## GaSb0.5As0.5/Al0.1875In0.8125As on In0.75Ga0.25As(001)
ML-HSE06 + spin-orbit coupling results
remark: this method failed a lab check
conduction band offset (In0.8125Al0.1875As relative to GaAs0.5Sb0.5): -0.30 eV

## sodium tin nitride (NaSnN) in P63mc, #186
ML-HSEsol results
ε_inf: 7.05

## amorphous Si25As20Te55
ML-r2SCAN+rVV10 results
remark: a learned potential made the glass
E_form: 0.05 eV/atom

## Ca3Sn3Sb2I12 in P3m1, #156
ML-r2SCAN results
r2SCAN-calculated ε_inf: 6.29

## strontium hafnium zirconium oxide (Sr4HfZrO8) in Pm, #6
ML-HSE06 results
estimated band-gap energy: 5.14 eV

## PbSnO3/PbSn0.25Zr0.75O3 on PbTiO3(001)
an ML model of a dielectric-dependent hybrid + spin-orbit coupling results
remark: this method failed a lab check
conduction band offset (PbZr0.75Sn0.25O3 relative to PbSnO3): 0.32 eV

## cesium gallium copper silicide (Cs4GaCu4Si) in Immm, #71
ML-r2SCAN results
estimated band-gap energy: 0.00 eV

## titanium gallium germanide (Ti8GaGe2) in C2/m, #12, (20-1) surface
ML-r2SCAN results
specific surface energy: 1.86 J/m2